README: all listed values are machine-learned estimates of what the stated method would give and should not be cited as calculations or measurements. Some random noise has been added.

For a system consisting of Mg at a site normally held by Si paired with one Ga atom in place of a host Si atom at nearest-neighbour distance in SiGe (F-43m), the estimated HSE06 pair binding strength (energy by which the neutral pair lies below its separate neutral constituents) is 0.5 eV.
Within estimated HSE06, the binding energy (cost of moving the two defects far apart, all species neutral) for a defect pair in SiGe, ordered as zinc blende (the real alloy is random) with W at a site normally held by Ge next to C substituting for Si comes to 1.11 eV.
For a system consisting of Na at an interstitial site adjacent to a single Au atom replacing Ge in Ge, the estimated HSE06 neutral-pair binding energy is 1.1 eV.
Estimated HSE06 puts the pair binding energy for the nearest-neighbour pair of C occupying one Ge site and one B atom in place of a host Si atom in SiGe, ordered as zinc blende (the real alloy is random) (remark: all defects neutral) at -0.7 eV.
The short answer is that the estimated HSE06 binding energy for Na at a site normally held by Si paired with a single Zn interstitial at nearest-neighbour distance in SiGe (F-43m) (remark: all defects neutral) is 3.8 eV.
For the binding energy of the added interstitial for the Mn_i defect attached to a single S3V defect in Ge (Fd-3m) (remark: all defects neutral), the estimated HSE06 value is 2.6 eV.
The entry for a complex of Ta at a site normally held by Ge and Fe at an interstitial site at nearest-neighbour separation in germanium records the estimated HSE06 neutral complex binding energy as 1.8 eV.
As for a single Au interstitial bound to a single B2V defect in Si (Fd-3m) (remark: all defects neutral), the interstitial-to-cluster binding energy with estimated HSE06 comes out at 5.2 eV.
